According to ML-r2SCAN on a learned potential's paths, O migration by the vacancy mechanism in SrSiO3 (C2/c) (path: the easiest) has a migration barrier of 0.85 eV.

According to ML-r2SCANh, SrSc2Se4O12 (#2) has a static dielectric constant of 11.3.

According to ML-r2SCAN, Zn2FeSc6(10-10) surface (#189) has a work function of 3.29 eV.

At the ML-r2SCAN level, the (0001) surface of Zr2GeAs (R-3m) shows a work function of 4.96 eV.

At the ML-r2SCAN level, the In impurity in Ru at T = 500 K shows a free energy of segregation to grain boundaries of -0.75 eV.

At the ML-r2SCAN level, a-AlHfON (23.9 at.% Al, 18 at.% Hf, 30.8 at.% O and 27.3 at.% N) (remark: a learned potential made the glass) shows a static dielectric constant of 15.7.

At the ML-r2SCAN+rVV10 level, a-N-Ta (36 at.% Ta, balance N, 2.775 g/cc) (remark: a learned potential made the glass) shows a Young's modulus of 239 GPa.

At the ML-r2SCAN+rVV10 with HSE06 band edges level, P-31m PbSb2O6(10-11) deposited on Cmcm CaPtO3(011) shows a valence offset (film less substrate) of -0.43 eV.